Approximate values from a learned model.

With ML-r2SCAN+rVV10, we obtain for monolayer ZrSe3 on Ni(111) an unrelaxed separation energy per unit area of 1.9 J/m².
Calculations on SrAg2SnS4 (I222) with ML-r2SCAN yield a high-frequency dielectric constant ε_∞ (r2SCAN) of 6.3.